LiO2Sb in No. 12 / ML-DFT (r2SCAN) / shear modulus: 17.6 GPa
KBaSmGeS5 in C2/c / ML-r2SCAN+rVV10 / shear modulus: 19.8 GPa
InLa4Mo in No. 216 / ML-DFT (LDA) / shear modulus: 19.6 GPa
Ca4GaSn4YZn4 in No. 63 / ML-DFT (r2SCAN) / shear modulus: 36.1 GPa